Wherever a method is named below, the value is a machine-learned estimate of what it would give, not a calculation or measurement. Some random noise has been added.

In ML-HSE06, the binding energy (cost of moving the two defects far apart, all species neutral) associated with the nearest-neighbour pair of the Si vacancy and the F interstitial in zircon, ZrSiO4 is 4.3 eV.
The relaxed work of separation that ML-r2SCAN assigns to W(110) bonded to HfO2(210) (polar orthorhombic hafnia structure) with H at 9.6 atoms per nm² in between (remark: not checked against measurements) is 0.8 J/m².
With the ML-r2SCAN functional, the dopant segregation energy (best interface site relative to the semiconductor interior, negative if the interface is preferred) for Mn at an interstitial site at the interface of Ge(111) with an overlayer of In (remark: an idealized interface) works out to about -2.12 eV.
For reference, the ML-r2SCAN segregation energy per dopant atom for an interface between Y and Si(111) containing the In_Si substitutional defect (remark: an idealized interface) is -1.9 eV.
With exchange and correlation described by ML-HSE06, the neutral binding energy (referenced to the two isolated neutral defects, positive if pairing is favoured) for a defect pair in ZrSiO4 with Hf substituting for Si next to Pd at an interstitial site is about 0.6 eV.
Going by ML-r2SCAN+rVV10, the relaxed adhesion energy (work per area to split the interface, minimized over which surface keeps the impurity) for the Ag(111)/Ru-ended caesium chloride-type RuSi(111) junction incorporating N impurities at 3.4e14 cm⁻² (remark: this method has passed no lab check, and failed one on pairs that react) should be 2.2 J/m2.
ML-r2SCAN+rVV10 predicts the work of separation after relaxation for Au(111)/Ta-ended ε-Fe2N-type Ta2N(0001) with S at a dose of 1.3e15 cm^-2 between film and substrate (remark: this method has passed no lab check, and failed one on pairs that react) to be 0.8 J/m2.
For a system consisting of an extra Cr atom between lattice sites at the boundary between Ge(111) and a film of MoAl5 (relaxed from COD 1522874) (remark: an idealized interface), the ML-r2SCAN segregation energy is -3.4 eV.
The ML-r2SCAN+rVV10 number for the separation energy per unit area (after relaxation, impurity kept on the side that minimizes the energy) of the Hf(0001)/baddeleyite-type HfO2(111) boundary decorated with 8.9e14 Cl atoms per square centimetre (remark: this method failed a lab check: a work of adhesion's change between two substrates) is 0.1 J/m2.
If you need the pairing energy (isolated neutral defects minus neutral pair, positive if bound) for an extra Au atom on the monolayer directly beside Zn at a site normally held by W in monolayer WSe2, ML-HSE06 gives 1.54 eV.
We report the ML-r2SCAN relaxed work of adhesion for the Rh(111)/HfO2(001) (tetragonal zirconia structure) junction incorporating 2.6 N atoms per square nanometre (remark: not checked against measurements) as about 0.9 J/m².
For reference, the ML-HSE06 sequential binding energy (energy with which the preformed neutral cluster holds one further neutral interstitial) for one S atom in an interstitial position bound to a cluster of three Ga substituted next to a vacancy in germanium is about 5.02 eV.
